Surrogate-model predictions

According to estimated r2SCAN, Si-site Bi with an adjacent Si vacancy in charge state -1 in SiC in P63mc (4H) has an activation energy for migration of 4.13 eV.
At the ML-predicted HSE06 level, a nearest-neighbor pair of a V_O vacancy and a Ge atom occupying a Zn site in wurtzite ZnO shows a binding energy (positive if they attract) (Ge_Zn(+2) + v_O(0) → Ge_Zn–v_O(+2)) of 0.43 eV.